Estimated by a model fitted to DFT

Formula & Symmetry & System & Functional & Remark & Result \\
\hline
4H-SiC & P63mc & Ga_Si substitutional defect as a nearest neighbour of a single Be interstitial & surrogate HSE06 & - & binding energy for all-neutral constituents 2.31 eV \\
ZrO2 & P42/nmc & Sc in interstitial configuration with charge +3, tetragonal & estimated r2SCAN & - & migration barrier 2.44 eV \\
hexagonal GaN & - & Fe_Ga-La_Ga pair & estimated HSE06 & shallow levels aren't counted & 0/-1 ionization level above the VBM 2.7 eV \\
β-Ga2O3 & - & Si on Ga's site next to Y on Ga's site & ML-estimated HSE06 & - & binding energy for all-neutral constituents 0.1 eV \\